- amorphous Si4Se57Te39: ML-r2SCAN+rVV10 (remark: a learned potential made the glass) E-modulus 15 GPa
- amorphous Ge45Sb23Te32: ML-r2SCAN+rVV10 (remark: a learned potential made the glass) E-modulus 36 GPa
- amorphous Al0.55Ti0.45O1.432N0.195: ML-r2SCAN+rVV10 (remark: a learned potential made the glass) E-modulus 152 GPa
- amorphous Ga84H16 (2.354 g/cm3): ML-r2SCAN+rVV10 (remark: a learned potential made the glass) E-modulus 90 GPa